Surrogate-model predictions

Compound & Symmetry & System & Theory & Result \\
\hline
rhombohedral LaAlO3 & R-3c & In on Al's site next to Mo on Al's site & surrogate HSE06 hybrid DFT & complex binding energy (> 0 is attractive) for (In$_\text{Al}$-Mo$_\text{Al}$) (q = 0) from In$_\text{Al}$ (q = 0) + Mo$_\text{Al}$ (q = 0) 0.06 eV \\
quartz (SiO$_{2}$) & P3$_{2}$21 & pair made of silicon-site scandium and silicon-site boron (Sc$_\text{Si}$–B$_\text{Si}$) & ML-estimated HSE06 hybrid DFT & complex binding energy (> 0 is attractive) for Fermi energy at the valence band edge 1.3 eV \\